# Surrogate-model predictions for possibly hypothetical materials

According to ML-r2SCAN+U, Tb2MnO5 (P21/c) has an energy offset ΔE to the next same-spin valence band of 0.003 eV.
At the ML-r²SCAN level, CdIrF6 (P-31m) shows an energy offset ΔE to the next same-spin valence band of 0.011 eV.
According to ML-r2SCAN+U, Mn13NiPb2O14F18 (P-1) has an energy offset ΔE to the next same-spin valence band of 0.080 eV.
At the ML-r2SCAN+rVV10 level, orthorhombic AgGdSrTe₂S (No. 63) shows an energy offset ΔE to the next same-spin valence band of 0.027 eV.
At the ML-r2SCAN+U+rVV10 level, monoclinic VMgRbI₆ (No. 5) shows an energy offset ΔE to the next same-spin valence band of 0.026 eV.
At the ML-r2SCAN+rVV10 level, monoclinic ZrCu₂F₈ (No. 12) shows an energy offset ΔE to the next same-spin valence band of 0.015 eV.
According to ML-r2SCAN+rVV10, Rb3LiPu2Se6 (C2/m) has an energy offset ΔE to the next same-spin valence band of 0.035 eV.
At the ML-r2SCAN+U level, rhombohedral Co₂NiGeO₆ (No. 146) shows an energy offset ΔE to the next same-spin valence band of 0.005 eV.
According to ML-r2SCAN+U, monoclinic CuSb₂F₈ (No. 12) has an energy offset ΔE to the next same-spin valence band of 0.172 eV.
According to ML-r2SCAN+U, monoclinic FeCuTeWO₈ (No. 4) has an energy offset ΔE to the next same-spin valence band of 0.013 eV.
According to ML-r2SCAN+U, rhombohedral VIn₃O₆ (No. 148) has an energy offset ΔE to the next same-spin valence band of 0.012 eV.
According to ML-r2SCAN+U, monoclinic W₂Fe₂Ba₃O₁₂ (No. 6) has an energy offset ΔE to the next same-spin valence band of 0.013 eV.
At the ML-r2SCAN+rVV10 level, triclinic C₆H₁₈Cl₂CoN₁₈O₄ (No. 1) shows an energy offset ΔE to the next same-spin valence band of 0.123 eV.
At the ML-r2SCAN+rVV10 level, C30H24CoBr4O14 (P-1) shows an energy offset ΔE to the next same-spin valence band of 0.105 eV.
According to ML-r2SCAN+U, VPdF5 (C2/c) has an energy offset ΔE to the next same-spin valence band of 0.106 eV.
According to ML-r2SCAN+U, rhombohedral Sr₃FeB₃O₉ (No. 148) has an energy offset ΔE to the next same-spin valence band of 0.002 eV.
At the ML-r2SCAN+U level, monoclinic GeMoAs₄P₄O₂₄ (No. 12) shows an energy offset ΔE to the next same-spin valence band of 0.039 eV.
According to ML-r2SCAN+U, Ca3ZrCo3MoP4O20 (P-1) has an energy offset ΔE to the next same-spin valence band of 0.075 eV.
At the ML-r2SCAN+U level, triclinic CrMn₃As₆Te₂O₂₄ (No. 1) shows an energy offset ΔE to the next same-spin valence band of 0.105 eV.
According to ML-r2SCAN+rVV10, monoclinic Fe₂KCsSe₄ (No. 5) has an energy offset ΔE to the next same-spin valence band of 0.165 eV.
At the ML-r2SCAN+U level, tetragonal CrCoNiO₄ (No. 91) shows an energy offset ΔE to the next same-spin valence band of 0.007 eV.
According to ML-r2SCAN+U, tetragonal NbCoBa₂O₆ (No. 139) has an energy offset ΔE to the next same-spin valence band of 0.007 eV.
According to ML-r2SCAN+U+rVV10, tetragonal Mn₂Cs₃Cl₇ (No. 139) has an energy offset ΔE to the next same-spin valence band of 0.000 eV.
According to ML-r²SCAN, BaZr2Mn2Cu6S10 (I-42m) has an energy offset ΔE to the next same-spin valence band of 0.004 eV.